Surrogate-model predictions (not first-principles results).

crystal & space group & functional & ε$_{2}$^inter(1.5 eV) \\
\hline
Au$_{3}$Pt & #51 & ML-r2SCAN & 19.3 \\
CaNi$_{7}$As$_{4}$PdRh$_{8}$ & #26 & ML-r2SCAN & 32.4 \\
ScPdAuSn & #216 & ML-r2SCAN & 32.7 \\
Hf$_{3}$SiAs$_{2}$ & #71 & ML-r2SCAN & 9.1 \\
Cu$_{3}$Ru & #10 & ML-r2SCAN & 37.6 \\
Ca$_{2}$Sc$_{18}$In$_{16}$Ga$_{3}$Pd$_{3}$ & #44 & ML-r2SCAN & 26.0 \\
NaAg3 & C2/m & ML-r²SCAN+rVV10 & 6.6 \\
Y$_{5}$OSe$_{4}$ & #71 & ML-r2SCAN & 7.6 \\
La$_{2}$Pd$_{4}$AgBi$_{3}$ & #99 & ML-r2SCAN & 17.4 \\
Y$_{2}$AgZn$_{3}$Pd$_{4}$ & #115 & ML-r2SCAN & 18.8 \\
SrCaCuZn & #38 & ML-r2SCAN & 13.2 \\
Ti$_{2}$Zr$_{3}$Mo & #166 & ML-r2SCAN & 26.4 \\
SrRh5Sb2 & Immm & ML-r2SCAN & 29.4 \\
Co$_{2}$IrC & #194 & ML-r2SCAN & 35.2 \\
NbCoAs & #139 & ML-r2SCAN & 27.6 \\
HfInBiP & #1 & ML-r2SCAN & 24.4 \\
La2Ir4CuGe3 & P-4m2 & ML-r2SCAN & 24.5 \\
SrInAu$_{2}$Sn & #119 & ML-r2SCAN & 24.1 \\
Pu$_{3}$Rh$_{9}$Sn$_{3}$P$_{2}$ & #189 & ML-r2SCAN & 29.1 \\
Hf$_{3}$Mg$_{4}$Be$_{2}$Cu$_{3}$ & #227 & ML-r2SCAN & 27.1 \\
Mn$_{2}$SnP & #14 & ML-r2SCAN & 25.9 \\
InPd$_{3}$PtAu & #25 & ML-r2SCAN & 25.6 \\
Ni$_{8}$Si$_{2}$As & #12 & ML-r2SCAN & 23.0 \\
C14 Laves phase YbCd$_{2}$ & - & ML-r2SCAN & 25.7 \\
Au$_{3}$Ag & #74 & ML-r2SCAN & 1.87 \\
Ti$_{5}$Sn$_{3}$Si & #12 & ML-r2SCAN & 22.8 \\
InCuSi & #62 & ML-r2SCAN & 35.7 \\
Pd5Au2Sb & I4/mmm & ML-r2SCAN & 31.5 \\
Ti$_{4}$Ga$_{5}$Co$_{3}$Ru$_{3}$ & #6 & ML-r2SCAN & 28.8 \\
Rh$_{2}$Ir$_{3}$Se$_{8}$ & #12 & ML-r2SCAN & 15.0 \\
Yb$_{2}$Al$_{4}$Ga$_{3}$Au$_{9}$ & #139 & ML-r2SCAN & 25.1 \\
Rh$_{4}$Cd$_{5}$ & #139 & ML-r2SCAN & 22.3 \\